Values estimated by a neural network for materials that may not exist

GeFe15P64 (space group C2) by ML-r2SCAN => bulk modulus 146 GPa